{"compound": "Mg5Ga2 on c-BN(110)", "method": "ML-r²SCAN with HSE06 band edges", "remark": "this method failed a lab check", "Schottky barrier height for electrons [eV]": 2.36}
{"compound": "Mg₅VN₅", "space_group": "Pbcm", "system": "(001) surface, from the bulk band edges", "method": "ML-r²SCAN+rVV10", "valence band maximum below the vacuum level [eV]": 3.94}
{"compound": "1L-BiOI/cadmium(0001)", "method": "ML-r²SCAN+rVV10", "ideal work of separation (unrelaxed) [J/m^2]": 0.34}
{"compound": "MgTe", "space_group": "P3̄m1", "system": "(011̄3) surface", "method": "ML-r²SCAN+rVV10", "surface energy per unit area [J/m^2]": 0.33}